Estimates for ideal, clean interfaces

formula	theory	remark	interface separation energy [J/m^2]
film of AlB₂(0001) (P6/mmm) on Co(101̄0) (P6₃/mmc)	surrogate r2SCAN+rVV10	-	4.46
film of Mg₃NF₃(100) (Pm3̄m) on SnO(001) (P4/nmm)	surrogate r2SCAN+rVV10	-	0.32
P-3m1 Ag2F(10-10) on F-43m ZnTe(110)	surrogate r2SCAN+rVV10	this method failed a lab check: work of separation	0.77
film of CuNbO₃(110) (C2/m) on La₂O₂Te(101) (I4/mmm)	surrogate r2SCAN+rVV10	-	0.9
film of Nb₃Ge(100) (Pm3̄n) on PrOBr(001) (P4/nmm)	surrogate r2SCAN+rVV10	this method failed a lab check: work of separation	0.58
film of TaO₂(100) (P4₂/mnm) on MoSi₂(101) (I4/mmm)	surrogate r2SCAN+rVV10	-	1.65
film of Hf₃Ge₂(100) (P4/mbm) on SiO₂(001) (P4₁2₁2)	surrogate r2SCAN+rVV10	this method failed a lab check: work of separation	2.93
film of RbYS₂(101̄4) (R3̄m) on LaLuO₃(111) (Pnma)	surrogate r2SCAN+rVV10	-	1.04